Surrogate-model predictions

{"compound": "I4/mcm W5Si3(100) on Cmce KO(110)", "method": "ML-predicted r2SCAN+rVV10", "remark": "this method failed a lab check: work of separation", "work of separation [J/m²]": 2.59}